ML estimates for materials that may not exist (not simulated directly)

With ML-DFT-HSE06, we obtain for melt-quenched amorphous arsenic-antimony-selenium (31 at.% As, 12 at.% Sb and 57 at.% Se) (remark: a learned potential made the glass) an estimated energy gap excluding band tails of 2.06 eV.
With ML-r²SCAN with HSE06 band edges, we obtain for IrGa on AlN(10-10) (remark: this method failed a lab check) an n-type barrier height of 2.82 eV.
Calculations on KNaGa2Br8 in R-3 with ML-r²SCAN+rVV10 yield an effective hole mass of 7.1 mₑ.
With ML-r²SCAN with HSE06 band edges, we obtain for Mg on the Cu site (Mg_{Cu}) in CuMgAs in Pnma (remark: further charges may be stable) an E(0/+1) - E_VBM of 0.31 eV.
With ML-r²SCAN+rVV10 and PBEsol+U, we obtain for Cs2MnAs2Se6 in P21/c a static dielectric constant of 10.0.
With ML-DFT-r2SCAN, we obtain for Al7Ag5 in Pmm2 a shear modulus G of 35.2 GPa.
Calculations on KFr4Cl5 in I4/m with ML-r²SCAN+rVV10 yield a formation energy per atom of -2.22 eV per atom.
Calculations on an YNiSb(110) [F-43m]/SiS2(010) [Ibam] stack with ML-r²SCAN+rVV10 with HSE06 band edges yield a hole barrier from YNiSb into SiS2 of 2.83 eV.
With ML-DFT-r2SCAN, we obtain for Cu3Ba/a-ZrO2 (remark: a learned potential made the glass; this method failed a lab check) an effective work function of 3.57 eV.
With ML-DFT-r2SCAN, we obtain for the (001) face of Ga9Ag2Er3 in Immm an electron work function of 3.86 eV.
Calculations on Cu3Ba4CsO7 in P1 with ML-r²SCAN+U yield a me* of 4.8 mₑ.
Calculations on YCa6O3F9 in Pm with ML-DFT-r2SCAN yield a bulk modulus B of 95 GPa.
Calculations on the (10-14) face of Ti5CS4 in R-3m with ML-DFT-PBEsol yield an electron work function of 3.50 eV.
With ML-DFT-HSE06, we obtain for the (201) face of V3LaO6 in C2/m (from the bulk band edges) a VBM depth below vacuum of 4.91 eV.
Calculations on PtGe on GaN(000-1) with ML-DFT-r2SCAN yield an interfacial energy per unit area (γ_int) of 1.38 J/m2.
Calculations on interstitial H (H_{i}) in CuAgSrSiTe4 in I-4 with an ML model of the study of a defect (r²SCAN, against HSE06's band edges) (remark: further charges may be stable) yield a ΔHf of the defect at EF = E_VBM + Eg/2 in its most favorable growth limit of 1.24 eV.